Estimates only: a machine-learned model predicted what each named method would give, and no value below is a calculation or measurement. Some random noise has been added.

The ML-predicted HSE06 functional places the neutral complex binding energy for the Au adatom and the Ba-on-Mo substitution on neighbouring sites in monolayer MoSe2 at 1.24 eV.
With the ML-predicted HSE06 functional, the binding energy (energy released when two neutral defects form a neutral pair) for one C atom in place of a host Si atom with one Se atom in place of a host O atom as its nearest neighbour in α-quartz SiO2 works out to 1.67 eV.
With ML-predicted HSE06, the pair binding energy (neutral charge states, negative if unbound) for one Cu atom in place of a host Al atom adjacent to the Ta interstitial in AlAs (F-43m) is 3.0 eV.
Here the pair binding energy (energy of the isolated neutral defects minus that of the neutral pair) for the nearest-neighbour pair of the V_Zn defect and one Co atom in place of a host In atom in crystalline InGaZnO4, with Ga and Zn ordered in rows is given by ML-predicted HSE06 as 0.43 eV.
For the binding energy (cost of moving the two defects far apart, all species neutral) for Pd on the Ga sublattice directly beside the Nb_i defect in Ga2O3, the ML-predicted HSE06 value is about 3.9 eV.
This section concerns one H atom in an interstitial position adjacent to an extra Sc atom between lattice sites in wurtzite GaN, whose binding energy (neutral pair relative to its separate neutral parts, positive if bound) in ML-predicted HSE06 is 0.8 eV.
As for the nearest-neighbour configuration of C occupying one O site and a single Se atom replacing O in HfZrO4 (Pc), the pair stabilization energy (energy saved by combining two neutral defects into a neutral complex) with ML-predicted HSE06 comes out at 1.4 eV.
For the binding energy (drop in energy from two distant neutral defects to one neutral pair) for a defect pair in CdTe with Ni at an interstitial site next to the Au_i defect, the ML-predicted HSE06 value is 0.86 eV.
For S at a site normally held by O in the first coordination shell of a single Mn interstitial in Cu2O, ML-predicted HSE06 gives the neutral-state binding energy as 0.4 eV.
In this work, the defect-pair binding energy (all species neutral, positive for attraction) for a defect pair in zinc-blende GaAs with Sr occupying one Ga site next to one O atom in an interstitial position at the ML-predicted HSE06 level is 1.2 eV.
Estimated pair binding energy (neutral charge states, negative if unbound) for a complex of P substituting for O and vanadium at an interstitial site at nearest-neighbour separation in Cu2O (ML-predicted HSE06): 0.8 eV.
For a defect pair in zinc-blende InP with the Cl-on-P substitution next to a single Li atom replacing In, the pair binding strength (energy by which the neutral pair lies below its separate neutral constituents) at the ML-predicted HSE06 level of theory is 2.5 eV.
Next is the nearest-neighbour configuration of substitutional Cu on the Ti site and S at a site normally held by O in rutile TiO2, where ML-predicted HSE06 puts the defect-pair binding energy (all species neutral, positive for attraction) at about 1.6 eV.
Note that the ML-predicted HSE06 defect-pair binding energy (all species neutral, positive for attraction) for Si on the W sublattice adjacent to vanadium at an interstitial site in WS2 (P63/mmc) is about 2.16 eV.
The neutral complex binding energy for the first-neighbour pair formed by the Au interstitial and the Mo-on-Ti substitution in anatase TiO2, according to ML-predicted HSE06, is about 0.48 eV.
ML-predicted HSE06 puts the neutral complex binding energy for an extra Mn atom between lattice sites adjacent to an extra Na atom between lattice sites in HfZrO4 (Pc) at about 1.1 eV.
Based on ML-predicted HSE06, the pair stabilization energy (energy saved by combining two neutral defects into a neutral complex) for the first-neighbour pair formed by Sn substituting for Ti and the Al-on-Ti substitution in anatase TiO2 is estimated at 0.7 eV.
